Learned estimates of DFT results for possibly hypothetical materials (not first-principles results)

When VPd14Zn in P4/mmm is calculated with ML-DFT (r2SCAN), the B/G ratio is 3.28.

We ran ML-r2SCAN with HSE06's shift on non-crystalline silicon aluminum lanthanum oxynitride (Si0.66Al0.22La0.12O1.073N0.505) (remark: a learned potential made the glass; this method failed a lab check) and found that its index of refraction (n) for 633 nm light is 1.777.